Properties predicted by machine learning for materials that may not exist (not simulated directly)

We ran ML-r2SCAN on Gd₃O₁₂Y₅ in #1 (remark: without LO-TO splitting) and found that its highest zone-center phonon frequency is 579 cm-1.
We ran ML-r2SCAN+rVV10 on a CuAu₃(111) (Pm3̄m)/CaPtO₃(010) (Cmcm) junction (remark: this method failed a lab check) and found that its work of separation is 1.4 J/m².
When PbTiO3/PbHf0.5Ti0.5O3 on AgSbO3(001) is calculated with an ML model of a dielectric-dependent hybrid + spin-orbit coupling (remark: this method failed a lab check), the electron barrier from the first layer into the second is 0.6 eV.
When a-IWO (In:W = 59:41) is calculated with ML-r2SCAN (remark: a learned potential made the glass), the static dielectric constant is 14.